According to ML-HSE06, yttrium gold oxide (Y3AuO6) [P2/m] has an electronic permittivity of 4.37.
At the ML-HSE06 level, the H interstitial (H_i) in PB3N4 [P3m1] (remark: further charges may be stable) shows a transition level above valence band (+1/0) of 2.36 eV.
At the ML-DD-RSH-CAM level, a Rh-on-Hf substitution (Rh_Hf) in barium hafnium fluoride (Ba3HfF10) [Cmcm] (remark: further charges may be stable) shows a transition level above valence band (0/-1) of 5.67 eV.
According to ML-r²SCAN, Li2CuPd5 intermetallic [Amm2] has a formation energy of -0.26 eV/atom.
At the ML model of a dielectric-dependent hybrid + spin-orbit coupling level, BiAl0.5Sc0.5O3/Ca0.5Pb0.5SnO3 on SrTiO3(001) (remark: this method failed a lab check) shows an electron barrier from the first layer into the second of 0.33 eV.
At the ML-r2SCAN with hybrid band edges level, the Ge–amorphous Sc0.8Ti0.2O1.6 interface (remark: a learned potential made the glass; this method failed a lab check) shows an electron barrier of 2.19 eV.
At the ML-r2SCAN+U level, calcium manganese oxide (CaMn4O5) [C2/m] shows a shear modulus of 70 GPa.
At the ML-r²SCAN level, a NbW gate electrode on amorphous HfO2 (remark: a learned potential made the glass; this method failed a lab check) shows an effective work function of 3.77 eV.
According to ML-r2SCAN+rVV10, MgSnZnGaOx glass (Mg:Sn:Zn:Ga = 37:26:20:17) (remark: a learned potential made the glass) has a density of 5.13 g/cm³.
According to an ML model of a dielectric-dependent hybrid + spin-orbit coupling, Ca0.5Pb0.5GeO3/PbTi0.75Ge0.25O3 on BaSnO3(001) (remark: this method failed a lab check) has an electron barrier from the first layer into the second of 0.99 eV.
According to ML-DD-RSH-CAM, a Li-on-Mg substitution (Li_Mg) in Mg6Se5S [C2/m] (remark: further charges may be stable) has a transition level above valence band (0/-1) of 0.16 eV.
According to ML-r²SCAN, PtPd6GaMn2Sc2 [Pmmm] has a plasma frequency of 2.96 eV.